Predictions of a model fitted to DFT for known or invented materials.

Compound; Space group; Case; Functional; Result
Ga₂CuO₄; P1̄; -; ML-r2SCAN+U+rVV10; net spin moment 0.000 μB per atom
Be2MnSn2O8; C2/m; at 300 K; ML-r2SCAN+U; isochoric heat capacity Cv 2.73 MJ/(m³ K)
SiAs₄Te₇; P3̄m1; -; ML-r2SCAN+rVV10; hole DOS effective mass 0.62 m0
Ca₂ZnF₆; P2₁/c; -; ML-DFT-r2SCAN; predicted hydrostatic deformation potential of the lowest direct gap (dE/d ln V) -2.32 eV